# A fitted model's guesses for possibly hypothetical materials (not calculations)

a-Ga82N10H8 (at.%, mass density 2.427 g cm⁻³) / ML-r2SCAN with HSE06's shift (remark: a learned potential made the glass; this method failed a lab check) / refractive index at 633 nm: 3.30
amorphous Co37P28B26La9 oxide / ML-r2SCAN with HSE06's shift (remark: a learned potential made the glass; this method failed a lab check) / refractive index at 633 nm: 1.726
a-La19Co6Si62N13 (at.%, mass density 2.080 g cm⁻³) / ML-r2SCAN with HSE06's shift (remark: a learned potential made the glass; this method failed a lab check) / refractive index at 633 nm: 3.05
a-(HfO2)0.66(SrO)0.18(ZrO2)0.16 / ML-r2SCAN with HSE06's shift (remark: a learned potential made the glass; this method failed a lab check) / refractive index at 633 nm: 2.027
a-(SrO)0.75(SiO2)0.25 / ML-r2SCAN with HSE06's shift (remark: a learned potential made the glass; this method failed a lab check) / refractive index at 633 nm: 1.755
a-(Ga2O3)0.37(In2O3)0.311(ZnO)0.319 / ML-r2SCAN with HSE06's shift (remark: a learned potential made the glass; this method failed a lab check) / refractive index at 633 nm: 2.012
a-(La2O3)0.327(SiO2)0.639(In2O3)0.034 / ML-r2SCAN with HSE06's shift (remark: a learned potential made the glass; this method failed a lab check) / refractive index at 633 nm: 1.824
a-Si0.95W0.05O0.472N1.052 / ML-r2SCAN with HSE06's shift (remark: a learned potential made the glass; this method failed a lab check) / refractive index at 633 nm: 1.938